{"compound": "Cd solute in Al at 800 K", "method": "ML-r2SCAN", "segregation free energy at grain boundaries (ΔF_seg) [eV]": -0.37}
{"compound": "orthorhombic Na2HfGeO5", "space_group": "Cmc21, orthorhombic", "system": "substitutional nitrogen impurity at the oxygen site (NO)", "method": "ML-HSE06", "remark": "further charges may be stable", "acceptor ionization energy (0/−) [eV]": 2.08}